Throughout this document, values are a machine-learned model's estimates of what the named functional would produce, not calculations or measurements. Some random noise has been added.

In ML-estimated HSE06, the association energy for neutral pair from neutral constituents (positive = bound) associated with a pair made of substitutional Br on the S site and substitutional Sb on the S site in 2H-molybdenum disulfide is 0.88 eV.
The entry for the Cr_Ge–P_Si complex in zinc-blende Si₀.₅Ge₀.₅ (ordered alloy) records the ML-estimated HSE06 pairing energy for neutral pair from neutral constituents (energy cost of separating the pair) as about 2.1 eV.
For Br on C's site next to interstitial Cu in C (Fd-3m), we find the ML-estimated HSE06 binding energy (positive if they attract) (between neutral defects) to be about 1.62 eV.
The short answer is that the ML-estimated HSE06 binding energy (neutral pair from neutral constituents, positive if bound) for the S-W pair (S_Si–W_Ge) in zinc-blende Si₀.₅Ge₀.₅ (alloy with ordered site occupancy) is about 2.3 eV.
Going by ML-estimated r2SCAN, the relaxed adhesion energy (work per area to split the interface, minimized over which surface keeps the impurity) for a layer of V(110) on a substrate of YOF(0001) with an amount of S equivalent to 0.88 ML sandwiched between them (remark: not checked against measurements) should be 0.12 J/m^2.
In the case of the Hf interstitial neighboring Ru at the Ge position in zinc-blende SiGe (ordered alloy structure), the association energy (> 0 is attractive) for neutral pair from neutral constituents from ML-estimated HSE06 is 2.1 eV.
The binding energy for neutral pair from neutral constituents (isolated defects minus complex) that ML-estimated HSE06 assigns to the barium–zinc complex (Ba_Si–Zn_Si) in zinc blende Si0.5Ge0.5 (chemically ordered alloy) is 1.19 eV.
For a system consisting of Sn occupying one Si site where Pb meets Si(111) (remark: an idealized interface), the ML-estimated r2SCAN minimum segregation energy (interface minus semiconductor interior, at the most favourable site) is about -0.4 eV.
Evaluating the energy of segregation (dopant at the optimal interface site minus dopant in the semiconductor) for SrSi (relaxed from COD 1538529) on Si(110) with substitutional P at the interface (remark: an idealized interface) with ML-estimated r2SCAN gives -1.0 eV.
The ML-estimated r2SCAN result for the relaxed adhesion energy (work per area to split the interface, minimized over which surface keeps the impurity) of the Sn(100)/KCl(001) boundary decorated with 1.2e15 B atoms per square centimetre (remark: not checked against measurements) is 0.02 J/m^2.
Turning to Cu_i-C_Si in zinc-blende Si0.5Ge0.5 (#216, ordered alloy phase), the ML-estimated HSE06 binding energy (positive if they attract) (between neutral defects) amounts to 0.7 eV.
The ML-estimated HSE06 binding energy (positive if they attract) (between neutral defects) for N on Ge's site next to Zr on Ge's site in zinc-blende SiGe (F-43m, an ordered alloy) is 2.2 eV.
